Values estimated by a neural network for real and hypothetical materials:

formula, symmetry, method, estimated Eg [eV]
monoclinic ZnIn2TeS3, P2/m, ML-HSE06, 1.63
triclinic MnZrGaCoO6, P1, ML-HSE06, 2.76